Surrogate-model predictions (not first-principles results).

We ran ML-HSE06 on F14H26Cu2N4O10 (space group P-1) and found that its estimated bandgap energy is 4.6 eV.
We ran ML-HSE06 on rhombohedral Li2TiV3O8 (space group R-3m, No. 166) and found that its estimated bandgap energy is 1.7 eV.
When monoclinic Na2Be2Cd3SiSe8 (space group C2/c, No. 15) is calculated with ML-HSE06, the estimated bandgap energy is 2.7 eV.
When monoclinic Ta4Nb2Pb6O21 (space group P2_1/c, No. 14) is calculated with ML-HSE06, the estimated bandgap energy is 3.2 eV.